# Neural-network predictions for materials that may not exist

The (001) surface of Ti3Nb2Rh2 in I4/mmm was studied in ML-r²SCAN, where its surface energy per unit area equals 2.17 J/m2.

Within ML-r²SCAN, non-crystalline Ga₀.₇₆Si₀.₁₃Bi₀.₁₁O₁.₅₇ (remark: a learned potential made the glass) is found to have a total dielectric constant (electronic + ionic) of 11.3.

the (100) tetragonal BiInO₃ surface in P4cc, No. 103 was studied in an ML model of the study of adsorption in HSE06 (starting from r²SCAN's structures), where its adsorption energy E_ads of H at the HSE06 level equals -0.24 eV.

Within ML-r²SCAN+rVV10, rhombohedral In₂S in R3m, No. 160 is found to have a formation energy of -0.37 eV/atom.

Within ML-r²SCAN, trigonal HfNdO₆Sb in P312, No. 149 is found to have an optical permittivity ε_opt of 3.84.

Within ML-r²SCAN, orthorhombic N₃ReTa₄ in Amm2, No. 38 is found to have a modulus of elasticity in shear of 191 GPa.

Within ML-r²SCAN, Al3Ga3Bi2O12 in Cmmm is found to have an isotope-pure κ_ph at T = 300 K, averaged over directions (BTE, r2SCAN) of 4.5 W m-1 K-1.

Within ML-r²SCAN+rVV10 with HSE06 band edges, Nb(110) in contact with MgGa₂O₄(001) (spinel type) is found to have an electron injection barrier of 0.85 eV.